Task: estimate the ML-r²SCANh result for NbMgLiO₄ (P1̄).
Answer: high-frequency dielectric constant 3.24

Q: What does ML-DFT-r2SCAN give for Sr2Zr2Si3O12 (R3c)?
A: The high-frequency dielectric constant ε∞ (r2SCAN) is 3.10.

Q: What does ML-DFT-HSE06 give for PdNiBaO₃ (Imm2)?
A: The high-frequency dielectric constant is 5.11.

Task: estimate the ML-DFT-HSE06 result for MoTmO₄F (P1̄).
Answer: high-frequency dielectric constant 3.16